Surrogate-model predictions

ML-estimated HSE06 predicts that substitutional fluorine on the oxygen sublattice next to an oxygen atom at an interstitial site in α-Al2O3 has a binding energy (positive if they attract) (between neutral defects) of 4.56 eV.

ML-HSE06 predicts that P on Se's site next to interstitial Cr in 2H-WSe2 (space group P63/mmc) has a binding energy (positive if they attract) (Fermi level at mid-gap) of 1.18 eV.

ML-estimated HSE06 gives a Cl interstitial next to a Fe interstitial in silicon an association energy for Cl_i(+1) + Fe_i(0) → Cl_i–Fe_i(+1) of 0.61 eV.

surrogate HSE06 predicts that Ba on the B sublattice and the Ni interstitial side by side in cubic BN has a binding energy evaluated at the conduction band's bottom of 0.61 eV.

ML-HSE06 gives Ag at a C site next to a missing Si atom in 4H-SiC (space group P63mc) a binding energy (attraction positive) for Ag_C(-1) + v_Si(-1) → Ag_C–v_Si(-2) of 4.27 eV.

ML-HSE06 predicts that the first-neighbour pair formed by a single F atom replacing O and K at an interstitial site in α-quartz SiO2 has a binding energy of the complex formed via F_O(-1) + K_i(-1) → F_O–K_i(-2) of 0 eV.

ML-HSE06 gives the 1NN complex of the Na-on-Hf substitution with Al at a site normally held by Zr in HfZrO4 (space group Pc) (an ordered alloy) a stabilization energy of the pair in Al_Zr(-1) + Na_Hf(-3) → Al_Zr–Na_Hf(-4) of -0.12 eV.

ML-estimated HSE06 predicts that P on O's site next to Ti on Ga's site in monoclinic Ga2O3 has a neutral complex dissociation energy of 1.38 eV.

ML-HSE06 predicts that interstitial N immediately neighbouring substitutional Be on the Ga site in wurtzite GaN has a complex binding energy, Be_Ga(-1) + N_i(+1) → Be_Ga–N_i(0) of 1.59 eV.

ML-predicted HSE06 gives Sn on Si's site next to Y on Hf's site in hafnon, HfSiO4 a binding energy (positive if they attract) (Sn_Si(-2) + Y_Hf(-1) → Sn_Si–Y_Hf(-3)) of -0.48 eV.

surrogate HSE06 gives Ge on the Zr site paired with In in place of one Zr atom in monoclinic ZrO2 a pair binding energy at total charge -1 of 0.2 eV.

ML-predicted HSE06 gives Be substituting for Hf in the first coordination shell of Al substituting for Hf in monoclinic HfO2 a binding energy of the pair in charge state -3 of -0.03 eV.

estimated HSE06 gives the O monovacancy next to Si occupying one Sn site in rutile SnO2 a binding energy (positive if they attract) (Si_Sn(0) + v_O(+2) → Si_Sn–v_O(+2)) of 0.85 eV.

surrogate HSE06 gives the Sn_La-V_La complex in hexagonal La2O3 (space group P-3m1) an energy lowering upon pairing, Sn_La(+1) + v_La(-1) → Sn_La–v_La(0) of 0.53 eV.

estimated HSE06 gives the Bi-on-Ge substitution adjacent to an interstitial Li atom in germanium an equilibrium binding energy at the conduction band's bottom of 0.06 eV.

ML-estimated HSE06 predicts that a single Hf atom replacing Si paired with one Be atom in place of a host Si atom at nearest-neighbour distance in ZrSiO4 (space group I41/amd) has a binding energy of the neutral pair of 0.54 eV.

ML-predicted HSE06 gives a S atom occupying an O site beside C in place of one Cu atom in Cu2O (space group Pn-3m) a binding energy (positive if they attract) (C_Cu(0) + S_O(0) → C_Cu–S_O(0)) of 0.91 eV.

ML-estimated HSE06 predicts that the Li_i defect as a nearest neighbour of a single N atom replacing O in cubic Sc2O3 (space group Ia-3) has an energy gain upon N_O(-1) + Li_i(+1) → N_O–Li_i(0) of 0.52 eV.

ML-HSE06 gives a complex of substitutional C on the P sublattice and interstitial Ni in cubic GaP a neutral binding energy of 1.28 eV.

ML-estimated HSE06 predicts that Ti on Ce's site next to W on Ce's site in ceria (CeO2) has a pair binding energy (Ti_Ce(-1) + W_Ce(-1) → Ti_Ce–W_Ce(-2)) of 0.26 eV.

ML-estimated HSE06 gives the In_Zn substitutional defect next to Be at an interstitial site in zinc-blende ZnSe (space group F-43m) an energy released by the reaction In_Zn(+1) + Be_i(+2) → In_Zn–Be_i(+3) of -0.83 eV.

ML-estimated HSE06 gives a complex of Cu on the Al sublattice and one Na atom in an interstitial position at nearest-neighbour separation in zinc-blende AlAs (space group F-43m) a fixed-charge binding energy for Cu_Al(-1) + Na_i(+1) → Cu_Al–Na_i(0) of 0.63 eV.

ML-predicted HSE06 predicts that a complex of a Na_Zn substitution and a K_i interstitial in zinc-blende ZnTe has a binding energy of the neutral pair of 2.77 eV.

surrogate HSE06 gives the Sr-on-In substitution paired with substitutional Na on the Ga site at nearest-neighbour distance in CuAu-I ordered InGaAs2 (space group P-4m2) (an ordered alloy) a pair binding energy (Na_Ga(-2) + Sr_In(-1) → Na_Ga–Sr_In(-3)) of -0.64 eV.

estimated HSE06 predicts that a complex of Cu replacing a Zn atom and Ti replacing a Zn atom in wurtzite ZnO has a binding energy (positive if they attract) (between neutral defects) of 0.6 eV.

ML-predicted HSE06 gives chlorine on the phosphorus site paired with magnesium on the indium site in zinc-blende InP a binding energy, neutral complex from neutral partners of 1.97 eV.

ML-estimated HSE06 gives the Hf_W-Li_W complex in 2H-WS2 a pair binding energy for a Fermi level at the valence band's top of 0.94 eV.

estimated HSE06 gives a complex of barium in place of one molybdenum atom and interstitial chlorine in 2H-MoS2 a binding energy (positive if they attract) (Ba_Mo(-2) + Cl_i(+1) → Ba_Mo–Cl_i(-1)) of 1.41 eV.

surrogate HSE06 predicts that In in place of one Ge atom next to a Mn atom occupying a Ge site in argutite (GeO2) has a reaction energy gain for In_Ge(-1) + Mn_Ge(0) → In_Ge–Mn_Ge(-1) of 0.15 eV.

ML-estimated HSE06 gives a B atom occupying a Si site paired with a Na atom at an interstitial site in β-Si3N4 a binding energy (positive if they attract) (B_Si(-1) + Na_i(+1) → B_Si–Na_i(0)) of 1.05 eV.

ML-estimated hybrid DFT (HSE06) gives interstitial Cr adjacent to interstitial vanadium in bixbyite In<sub>2</sub>O<sub>3</sub> a complex binding energy ((Cr<sub>i</sub>-vanadium<sub>i</sub>)<sup>+5</sup> from Cr<sub>i</sub><sup>+2</sup> + vanadium<sub>i</sub><sup>+3</sup>, energy cost of separating the pair) of -1.51 eV.

ML-predicted HSE06 predicts that Be on Ga's site next to Ta on Ga's site in cubic GaAs has a charge-neutral pair binding energy of 1.26 eV.